| Formula | Symmetry | Case | Method | Remark | Result |
|---|---|---|---|---|---|
| LiCaMgFeSi4O12 | C2 | - | ML-r²SCAN+U | - | formation energy -2.99 eV/atom |
| calcium metasilicate | P-1 | (010) surface | ML-r²SCAN | - | surface energy 0.86 J/m2 |
| Gd7HoV4P4O32 | C2 | O monovacancy (v_O) | ML-HSE06 | further charges may be stable; 4f levels left out | acceptor level (0/−1) above Ev 4.16 eV |
| Ga2Cu3Ni3 | Pmm2 | (001) surface | ML-r²SCAN | - | work function φ 4.64 eV |
| LiGdHfO4 | P-42_1m | - | ML-r²SCAN | - | shear modulus μ 64 GPa |
| C15H15N3OS | P-1 | - | ML-r²SCAN+rVV10 | - | electron band mass 6.1 m0 |
| amorphous Ag8S92 | - | - | ML-r²SCAN+rVV10 | a learned potential made the glass | ρ 2.61 g/cm^3 |
| Na5Cd4ReO10 | C2/m | - | ML-r²SCAN+rVV10 | - | electron band mass 1.08 m0 |